Rough figures, taken from calculations and perturbed at random

Q: What does approximate HSE06 give for the nearest-neighbour pair of Zr at a site normally held by Al and Hf on the Al sublattice in corundum (Al2O3)?
A: The energy released by the reaction Hf_Al(-1) + Zr_Al(-1) → Hf_Al–Zr_Al(-2) is 1.86 eV.

Q: What does approximate HSE06 give for a complex of N on the O sublattice and the Sc_Hf substitutional defect at nearest-neighbour separation in polar orthorhombic HfO2 (remark: the host may rearrange around N_O–Sc_Hf(+4); N_O–Sc_Hf(+4) may not be converged)?
A: The +4/+3 ionization level above the VBM is 0.91 eV.

Task: estimate the approximate HSE06 result for Sc occupying one Zr site with the Ti-on-Zr substitution as its nearest neighbour in baddeleyite (ZrO2).
Answer: binding energy (positive if they attract) (Sc_Zr(-1) + Ti_Zr(0) → Sc_Zr–Ti_Zr(-1)) 0.2 eV

Q: What does approximate r2SCAN give for Ag atom at an interstitial site [+1] in β-Ga2O3?
A: The hopping barrier for long-range diffusion (along [0 1 0]) is 0.19 eV.